Surrogate-model predictions

Crystal; Functional; W_sep [J m⁻²]
C2/m CuAl(001) on Pm-3m NbIr3(100); ML-r2SCAN+rVV10; 5.8
P41212 SiO2(001) on P-3m1 MgI2(0001); ML-r2SCAN+rVV10; 0.2